Estimates for ideal, clean interfaces

P42/n Zr3Ge(100) on R-3c LaCuO3(01-12) | ML-estimated r²SCAN+rVV10 | work of separation 7.5 J/m²
I4/mmm NbGa3(112)/Fm-3m ZrN(100) interface | ML-estimated r²SCAN+rVV10 | work of separation 2 J/m²